Surrogate-model predictions

compound & system & functional & remark & thermodynamic charge transition level (+3/+1) from the valence band [eV] \\
\hline
β-SiC & Cl at an interstitial site and a single O atom replacing C side by side & ML-HSE06 & shallow levels aren't counted & 0.25 \\